Task: estimate the ML-r2SCAN+rVV10 result for Pr4N2Te3 (Pnma).
Answer: effective mass of electrons 0.92 m₀

Task: estimate the ML-r²SCAN result for GeSi3C4 (I-42m).
Answer: effective mass of electrons 0.33 m₀